Surrogate-model predictions

formula; method; remark; W_sep [J m-2]
yttrium dihydride (110)/Ba3W2O9(01-12) stack; ML-predicted r²SCAN+rVV10; this method failed a lab check: work of separation; 1.3
copper gallium oxide (01-12)/silver aluminate (10-10) stack; ML-predicted r²SCAN+rVV10; -; 1.2
Zr2Ni(211)/CoGa(111) stack; ML-predicted r²SCAN+rVV10; -; 4.9
Ca(001) on CaMoO4(001) (scheelite structure); ML-predicted r²SCAN+rVV10; this method failed a lab check: a work of adhesion's change between two substrates; 1.4
film of nickel(001) on dinickel silicide (210); ML-predicted r²SCAN+rVV10; this method has passed no lab check, and failed one on pairs that react; 4.3
Fm-3m SnF3(110) on P21/c As2Se3(010); ML-predicted r²SCAN+rVV10; -; 0.2
iron palladium (101)/copper indium oxide (11-20) stack; ML-predicted r²SCAN+rVV10; this method failed a lab check: work of separation; 1.7
CoPt(001)/iridium oxide (101) stack; ML-predicted r²SCAN+rVV10; -; 3.7
neodymium hexaboride (111)/thallium(0001) stack; ML-predicted r²SCAN+rVV10; -; 0.9
gold(100)/cubic cadmium sulfide (100) stack; ML-predicted r²SCAN+rVV10; this method failed a lab check: work of separation; 1.1
film of tungsten(110) on dimolybdenum boride (101); ML-predicted r²SCAN+rVV10; this method has passed no lab check, and failed one on pairs that react; 5.3
Ti5Si4(001)/ScAuSn(100) stack; ML-predicted r²SCAN+rVV10; this method failed a lab check: work of separation; 2.8
P63/mmc Sr(0001) on P-1 HfZrO4(001) [baddeleyite (001)]; ML-predicted r²SCAN+rVV10; this method failed a lab check: work of separation; 1.4
YPd3(111)/Ba3In2O6(001) stack; ML-predicted r²SCAN+rVV10; this method failed a lab check: work of separation; 1.4
bismuth(01-12)/vanadium diboride (10-12) stack; ML-predicted r²SCAN+rVV10; -; 2.3
P63/mmc CrSb(10-10) on Fd-3m HfW2(100); ML-predicted r²SCAN+rVV10; -; 3.7
calcium titanate (100)/Bi2GeTe4(0001) stack; ML-predicted r²SCAN+rVV10; -; 0.3
Y2BiO2(001)/antimony trisulfide (101) stack; ML-predicted r²SCAN+rVV10; this method failed a lab check: work of separation; 2
Ti(0001) on CaSnO3(001) (orthorhombic perovskite structure); ML-predicted r²SCAN+rVV10; this method failed a lab check: a work of adhesion's change between two substrates; 5
YAg(111)/tungsten disilicide (001) stack; ML-predicted r²SCAN+rVV10; -; 2.8
PdCu3(110)/trinickel diselenide (01-12) stack; ML-predicted r²SCAN+rVV10; -; 1.9
zirconium monotelluride (10-10)/Mo3Ge(110) stack; ML-predicted r²SCAN+rVV10; -; 2.2
dititanium carbide (110)/magnesium silicide (110) stack; ML-predicted r²SCAN+rVV10; this method failed a lab check: work of separation; 2.9
Pm-3m CuAu3(111) on P63/mmc TaS2(0001); ML-predicted r²SCAN+rVV10; -; 1
aluminum antimonide (111)B/indium phosphide (111)B stack; ML-predicted r²SCAN+rVV10; -; 1.5
ZrW2(100)/titanium hydride (101) stack; ML-predicted r²SCAN+rVV10; -; 3.2
scandium digermanide (010)/germanium nitride (10-10) stack; ML-predicted r²SCAN+rVV10; this method failed a lab check: work of separation; 2.8
barium trisulfide (001)/cadmium uranate (010) stack; ML-predicted r²SCAN+rVV10; -; 0.6
zinc metatitanate (0001)/c-BN(111)B stack; ML-predicted r²SCAN+rVV10; -; 2.7
sodium bromide (100)/TbNiSb(100) stack; ML-predicted r²SCAN+rVV10; -; 0.5
R3m GeTe(11-20) on Cmce LaOS(110); ML-predicted r²SCAN+rVV10; -; 0.7
tantalum dioxide (110)/scandium monogermanide (001) stack; ML-predicted r²SCAN+rVV10; -; 1.7